Estimates, from a fitted model

Columns: ML-estimated melting temperature [K]; ML-estimated shear modulus [gigapascals]
TiBi: 1398 38.8
Ge$_3$Co$_7$: 1287 70
Rb$_3$HgI$_5$: 671 4.68
Na$_{15}$Mg$_4$: 413 3.26
Cs$_8$ZrO$_6$: 1011 9.9
Sr$_4$FeIr$_3$O$_{12}$ [C2/m, #12]: 1643 49.3
Ti2.52Mn0.48: 1498 49.0
Cl$_3$N: 192 4.41
SnTbCuLa$_3$: 1127 18.9
Rb$_3$YCl$_6$: 1045 7.7
Ni2Cl2O: 1214 22.4
Cu$_2$TiS$_4$: 1143 25.6
K$_3$LaBr$_6$: 895 6.7
I$_3$N: 306 5.3
NaGeNO: 1471 48.3
MgS$_2$: 1290 38.6
TmP (thulium phosphide): 2935 66
NaP$_2$: 814 14.8
SiGeSe$_3$: 840 12.7
CF$_3$: 165 5.3
LuNi: 1466 33.7
Cl$_4$O: 195 4.02
GaRuBr$_6$ [P2$_1$/c, #14]: 516 7.0
SnHgBrO: 698 12.5